Surrogate-model predictions

| Compound | Method | Remark | Interfacial work of separation [J m-2] |
|---|---|---|---|
| SrMg(110)/TmTl(110) | ML-estimated r2SCAN+rVV10 | - | 1.43 |
| HoS(100)/TbHg(100) | ML-estimated r2SCAN+rVV10 | - | 1.96 |
| I4/mcm Fe2B(001) on Pm-3m LaZn(100) | ML-estimated r2SCAN+rVV10 | - | 3.59 |
| Cmcm NiB(111) on I4/mcm CuAl2(211) | ML-estimated r2SCAN+rVV10 | - | 2.71 |
| InGaP<sub>2</sub>(112) [zincblende (110)]/Ca<sub>3</sub>BiN(110) | ML-estimated r2SCAN+rVV10 | - | 0.89 |
| HfTe<sub>3</sub>(001)/Ba<sub>2</sub>Nb<sub>5</sub>O<sub>9</sub>(001) | ML-estimated r2SCAN+rVV10 | - | 1.22 |
| ZnSnAs<sub>2</sub>(110)/ZnSnP<sub>2</sub>(110) | ML-estimated r2SCAN+rVV10 | - | 1.75 |
| Pa-3 MgSe2(110) on I-42d ZnSnSb2(110) | ML-estimated r2SCAN+rVV10 | - | 0.82 |
| Pb(001)/thortveitite-type Sc<sub>2</sub>Si<sub>2</sub>O<sub>7</sub>(110) stack | ML-estimated r2SCAN+rVV10 | this method failed a lab check: a work of adhesion's change between two substrates | 0.34 |
| Cr<sub>5</sub>B<sub>3</sub>(112)/hexagonal Co(10-10) | ML-estimated r2SCAN+rVV10 | - | 4.67 |
| HoTl(110)/BaNbO<sub>3</sub>(100) | ML-estimated r2SCAN+rVV10 | - | 2.38 |
| TiN(001)/Sc-ended aluminium diboride-type ScB<sub>2</sub>(0001) stack | ML-estimated r2SCAN+rVV10 | this method has passed no lab check, and failed one on pairs that react | 2.04 |
| Co<sub>2</sub>MnSi(111)/W<sub>2</sub>C(101) | ML-estimated r2SCAN+rVV10 | - | 4.96 |
| P-6m2 TaN(10-11) on Pm-3m TlBr(110) | ML-estimated r2SCAN+rVV10 | this method failed a lab check: work of separation | 1.71 |
| Pnma Ni2Si(100) on I4/mcm Co2B(211) | ML-estimated r2SCAN+rVV10 | - | 4.71 |
| ZrB<sub>12</sub>(100)/MgTiO<sub>3</sub>(01-12) | ML-estimated r2SCAN+rVV10 | this method failed a lab check: work of separation | 2.37 |
| Pm-3m TmMg(110) on I-42d CaGeN2(110) | ML-estimated r2SCAN+rVV10 | this method failed a lab check: work of separation | 2.37 |
| V<sub>5</sub>Si<sub>3</sub>(110)/Sr<sub>2</sub>Nb<sub>2</sub>O<sub>7</sub>(010) | ML-estimated r2SCAN+rVV10 | this method failed a lab check: work of separation | 1.47 |
| P6422 TaSi2(0001) on Pm-3m ScPd3(110) | ML-estimated r2SCAN+rVV10 | - | 4.09 |
| Os(0001)/PtSi(011) | ML-estimated r2SCAN+rVV10 | - | 3.64 |
| Im-3m Na(110) on Pnma HfSi(001) | ML-estimated r2SCAN+rVV10 | - | 1.03 |
| P21/m NbSe3(10-1) on R3m InSe(0001) | ML-estimated r2SCAN+rVV10 | this method failed a lab check: work of separation | 0.22 |
| ThNi<sub>2</sub>(0001)/RuGe(100) | ML-estimated r2SCAN+rVV10 | this method failed a lab check: work of separation | 3.64 |
| In(101)/KMgF<sub>3</sub>(110) | ML-estimated r2SCAN+rVV10 | this method failed a lab check: work of separation | 0.34 |